Approximate values from a learned model (not simulated directly)

ML-r2SCAN gives AlZn4Ag4Sn4 (C222) a lightness in the CIE L*a*b* color space of 88.8.
ML-r2SCAN predicts that the silver copper nickel fluoride Ag2CuNiF6 (P21/c, no. 14) has a gap to the next-higher conduction band in the same spin channel of 0.01 eV.
ML-r2SCAN gives Y5GeC2 (Amm2, no. 38) a net magnetic moment μ of 0.130 μ_B/atom.
ML-r2SCAN predicts that the bismuth gold gallium oxide Bi4AuGaO (Cmcm, no. 63) has an ωp,min of 2.90 eV.